Predictions of a model fitted to DFT for known or invented materials:

1. IrGa deposited on InGaAs₂(110): ML-DFT-r2SCAN interfacial energy 0.72 J m-2